Output of a DFT surrogate

* ZnIn₂SnAs₄ (I4̄2m): ML-r2SCAN (remark: without LO-TO splitting) highest-frequency Γ mode without LO–TO splitting 233 cm^-1
* SrS₂O₇ (P1̄): ML-r2SCAN hole mass 21 m0
* PbHf₃O₈ (P2): ML-r2SCAN and HSE06 static relative permittivity 20
* lanthanum yttrium oxide–KNb₀.₅Ta₀.₅O₃ heterointerface, coherently strained to (001)-oriented AgNbO₃: an ML model of a dielectric-dependent hybrid + SOC (remark: this method failed a lab check) band offset VBM(first layer) − VBM(second layer) 0.1 eV
* Y₃BiO₆ (R3̄), Tb at the Y position (Tb(Y)): an ML model of the study of a defect (r2SCAN, against HSE06's band edges) (remark: further charges may be stable) E_form (mid-gap Fermi level, growth conditions favoring the defect) 0.0 eV
* Pt₂Te₃(0001) (R3̄m)/strontium titanate (100) (Pm3̄m) interface: ML-r2SCAN+rVV10 with HSE06 band edges (remark: this method failed a lab check) Schottky barrier Φn 1.2 eV
* V₁₀Zn₅Si₆N₅ (Amm2): ML-r2SCAN plasma frequency 2.0 eV
* gallium antimonide–Al₀.₉₃₇₅In₀.₀₆₂₅As heterointerface, coherently strained to (001)-oriented AlP₀.₅₆₂₅Sb₀.₄₃₇₅: ML-HSE06 + SOC (remark: this method failed a lab check) band offset VBM(first layer) − VBM(second layer) 1.5 eV
* a-Si₀.₆₁Al₀.₃₃Mg₀.₀₆O₁.₇₈: an ML model of a learned potential density ρ 2.4 g cm⁻³
* Zr₂As (001) surface (I4/mmm): ML-r2SCAN E_vac − EF 3.0 eV
* Ga₀.₃₁₂₅Al₀.₆₈₇₅P–aluminum phosphide heterointerface, coherently strained to (001)-oriented GaAs₀.₆₁P₀.₃₉: ML-HSE06 + SOC (remark: this method failed a lab check) band offset CBM(second layer) − CBM(first layer) -0.2 eV
* Ta₄Ti₂As₃C₃ (P6₃/mmc), pair of C_As and As_C antisite defects, charge: 0: ML-r2SCAN close anti-site pair energy 3.6 eV
* a-B-P-Co (30 at.% P and 30 at.% Co, balance B): ML-r2SCAN (remark: a learned potential made the glass; the modulus is about 15% above a fully relaxed glass's) Young modulus 165 GPa
* ruthenium(0001) on top of molybdenum disilicide (001): ML-r2SCAN+rVV10 (remark: this method failed a lab check) interfacial work of separation 4.9 J/m2
* CsSr₇Sb₃Cl₃F₂₁ (P3): ML-r2SCAN ΔHf -3.5 eV/atom
* Ba₂Cd₃CaTe₆ (C2/m): ML-r2SCAN+rVV10 CBM effective mass 0.3 m0